crystal & space group & case & functional & remark & result \\
\hline
BaThAuPo₃ & #63 & - & ML-r2SCAN and r2SCAN+rVV10 & - & electronic polarizability αe 40.0 Å³ per formula unit \\
LiLa(CaO2)2 & P21/m & - & ML-r2SCAN & - & longitudinal wave velocity 6.45 km/s \\
GeN₂S₂ & #12 & - & ML-r2SCAN+SOC & - & spin-splitting parameter α of the valence band 0.0000 eV Å \\
HfPt3Ag2 & Imma & - & ML-LDA & - & E 204 GPa \\
Ag₂P₃ & #12 & C_P & ML-HSE06 & further charges may be stable & transition level ε(-/0) measured down from the CBM 0.85 eV \\
Dy₂Cu₁₂Ga₅ & #166 & - & ML-r2SCAN & - & R(450 nm) 50.5 % \\
CoS & I4/mcm & - & ML-r2SCAN & - & elastic stiffness constant C11 78 GPa \\
MgZn₂Se₃ & #9 & at T = 300 K & ML-r2SCAN & - & lattice thermal conductivity at a grain size of 100 nm 4.9 W/m-K \\
LaAg₅Sn₂ & #71 & - & ML-r2SCAN & - & interband imaginary permittivity ε″ at 5 eV 5.88 \\
Lu₂HfO₄(CO₃) & #2 & at T = 300 K & ML-r2SCAN & - & median mean free path of heat-carrying phonons 26.7 nm \\
La₃Zn₃N & #12 & - & ML-r2SCAN+rVV10 & - & atomization energy per atom 3.87 eV/atom \\
Ti-ended Ti₂AlC(0001) (211 MAX type)–Au(001) interface & - & - & ML-r2SCAN+rVV10 & this method failed a lab check & θc 0 degrees \\